Compound & Method & Unrelaxed work of separation [J/m²] \\
\hline
monolayer TiS3 on As(0001) & ML-r2SCAN+rVV10 & 0.32 \\
Sb(01-12) contact to monolayer ZrSe3 & ML-r2SCAN+rVV10 & 0.47 \\
Al(111) contact to monolayer MoSSe (Se side down) & ML-r2SCAN+rVV10 & 0.41 \\
IrTe2 contact to monolayer phosphorene & ML-r2SCAN+rVV10 & 0.33 \\
Ru(0001) contact to monolayer HfS2 & ML-r2SCAN+rVV10 & 1.62 \\
As(0001) contact to monolayer PtTe2 & ML-r2SCAN+rVV10 & 0.30 \\
HfTe2 contact to monolayer SnSe & ML-r2SCAN+rVV10 & 0.33 \\
monolayer GaSe on Au(110) & ML-r2SCAN+rVV10 & 0.59 \\
TaC(100) contact to monolayer MoS2 & ML-r2SCAN+rVV10 & 0.79 \\
IrTe2 contact to monolayer HfSe2 & ML-r2SCAN+rVV10 & 0.28 \\
Ti3C2Cl2 contact to monolayer α-In2Se3 (octahedral In down) & ML-r2SCAN+rVV10 & 0.25 \\
Sn(100) contact to monolayer MoSSe (S side down) & ML-r2SCAN+rVV10 & 0.44 \\
monolayer MoSi2N4 on Td-WTe2 & ML-r2SCAN+rVV10 & 0.26 \\
Zn(0001) contact to monolayer α-In2Se3 (octahedral In down) & ML-r2SCAN+rVV10 & 0.53 \\
Co(0001) contact to monolayer ZrS3 & ML-r2SCAN+rVV10 & 2.44 \\
Ru(11-20) contact to monolayer SnS2 & ML-r2SCAN+rVV10 & 7.41 \\